Machine-learning estimates, not calculations

Crystal & Symmetry & System & Functional & Result \\
\hline
alpha-alumina & - & Be–C defect pair (Be_Al–C_O) & estimated DFT-HSE06 & association energy for neutral defects (> 0 is attractive) 2.75 eV \\
m-hafnium oxide & - & O–H defect pair (O_Hf–Hᵢ) & estimated DFT-HSE06 & association energy for (O_Hf-Hᵢ) (q = -4) formed from O_Hf (q = -3) + Hᵢ (q = -1) (> 0 is attractive) 1.32 eV \\
gallium nitride (GaN) & - & Sn–Ti defect pair (Sn_Ga–Ti_Ga) & ML-predicted DFT-HSE06 & association energy for Fermi energy at the conduction band edge (> 0 is attractive) 0.05 eV \\
monoclinic gallium oxide & - & Nb–Zn defect pair (Nb_Ga–Zn_Ga) & ML-estimated DFT-HSE06 & association energy for Fermi energy at mid-gap (> 0 is attractive) 1.07 eV \\
low quartz (silica) & - & P–vacancy defect pair (P_O–Vac_O) & surrogate DFT-HSE06 & association energy for (P_O-Vac_O) (q = -1) formed from P_O (q = -1) + Vac_O (q = 0) (> 0 is attractive) 0.83 eV \\
cubic indium oxide & - & As–Na defect pair (As_O–Naᵢ) & ML-predicted DFT-HSE06 & association energy for (As_O-Naᵢ) (q = +2) formed from As_O (q = +1) + Naᵢ (q = +1) (> 0 is attractive) -0.03 eV \\
4H-silicon carbide & P6₃mc & Br–Si defect pair (Br_C–Si_C) & ML-DFT-HSE06 & association energy for Fermi energy at the valence band edge (> 0 is attractive) -0.32 eV \\
silicon (Si) & - & substitutional B impurity adjacent to the vanadium interstitial & ML-estimated DFT-HSE06 & association energy for Fermi energy at the valence band edge (> 0 is attractive) 0.96 eV \\
m-zirconia & - & Ba–Li defect pair (Ba_Zr–Liᵢ) & ML-DFT-HSE06 & association energy for (Ba_Zr-Liᵢ) (q = -1) formed from Ba_Zr (q = -2) + Liᵢ (q = +1) (> 0 is attractive) 0.64 eV \\
germanium (Ge) & - & Bi-vacancy complex (Bi_Ge–Vac_Ge) & surrogate DFT-HSE06 & association energy for (Bi_Ge-Vac_Ge) (q = 0) formed from Bi_Ge (q = +1) + Vac_Ge (q = -1) (> 0 is attractive) 1.33 eV \\
IGZO (InGaZnO₄) & P2/m & Lu–H defect pair (Lu_Ga–Hᵢ), ordered alloy phase & ML-estimated DFT-HSE06 & association energy for (Lu_Ga-Hᵢ) (q = +1) formed from Lu_Ga (q = 0) + Hᵢ (q = +1) (> 0 is attractive) 0.22 eV \\
HfZrO4 & Pc & In on Hf's site next to interstitial Co, an ordered alloy & estimated DFT-HSE06 & association energy for (In_Hf-Coᵢ) (q = +1) formed from In_Hf (q = -1) + Coᵢ (q = +2) (> 0 is attractive) 0.59 eV \\
indium phosphide (InP) & - & C–O defect pair (C_In–O_P) & ML-predicted DFT-HSE06 & association energy for (C_In-O_P) (q = +2) formed from C_In (q = +1) + O_P (q = +1) (> 0 is attractive) 0.81 eV \\
gallium phosphide (GaP) & - & Al–Si defect pair (Al_Ga–Si_P) & ML-DFT-HSE06 & association energy for Fermi energy at mid-gap (> 0 is attractive) -0.09 eV \\